Estimates, from a fitted model

The tabulated ML-estimated tensile modulus of Fd-3m GdTa2 is 106 gigapascals.